These calculated values have been blurred a little, so none is exact

approximate HSE06 run on baddeleyite-type HfO₂, carbon at the oxygen position adjacent to magnesium at the hafnium position (CO–MgHf) finished: (2+/+) level relative to the valence band maximum = 3.18 eV